ordered InAs0.25P0.75 [P-43m], S_{P}, at the chemical potential limit most favorable to the defect; ML-r2SCAN+rVV10 with HSE06 band edges (remark: further charges may be stable); formation energy with Fermi level in mid gap -0.09 eV
Hg3(AsO4)2 [R-3m], As_{i}, at the chemical potential limit most favorable to the defect; ML-r2SCAN with HSE06 band edges (remark: further charges may be stable); formation energy with Fermi level in mid gap 1.15 eV
SnW2O6 [C2/c], Sn vacancy, in the growth that favours it most; ML-r2SCAN with HSE06 band edges (remark: further charges may be stable); formation energy with Fermi level in mid gap 1.13 eV
K2ZrSnP4S12 [P-1], S_{i}, at the chemical potential limit most favorable to the defect; ML-r2SCAN+rVV10 with HSE06 band edges (remark: further charges may be stable); formation energy with Fermi level in mid gap 0.74 eV